Estimates, from a fitted model

Columns: ML-estimated Debye temperature Θ_D [kelvins]; ML-estimated heat of formation [eV/at.]
TaSe1.9S0.1, 200 -0.91
CdBPO5, 486 -2.37
PtBi0.8Sn1.2, 197 -0.42
Mo4Ga20.01S0.99, 283 -0.19
MgBe, 660 0.04
CaZrMnTeO5, 404 -2.62
LuAl6Sn6, 267 -0.15
tetragonal PdC5 (space group No. 140), 553 0.27
Al5Ni4Ge, 492 -0.57
PrNiPO, 308 -2.07
MnNi5Fe, 444 -0.14
NdCoC2, 457 -0.34
CeGe3Os, 264 -0.56
EuOs2Ge2, 243 -0.42
Sc0.08Nb0.92, 265 -0.03
NiSb2Se4, 179 -0.30
Ti7Ge4, 469 -0.72
Ta3SnS6, 264 -1.10
hexagonal SrAuGe (space group No. 187), 218 -0.66
Na2SmSi2, 319 -0.38
Sr2Mg2Ni(SbO)2, 258 -1.63
SmCu4Ag0.96Au0.04, 272 -0.21
LaNb3, 191 0.06
Se0.15S0.85, 172 -0.02
HfTiCBV, 528 -0.80
AsSe2, 166 -0.11
Cs6Ag3Bi4Br21, 135 -1.22
TlGa(SnSe3)2, 168 -0.51
TbTi4Cu2, 299 -0.13
CsNSSi, 199 -1.21
Pr1.65Sr0.35MgIrO6, 406 -2.71
MoSiV, 554 -0.52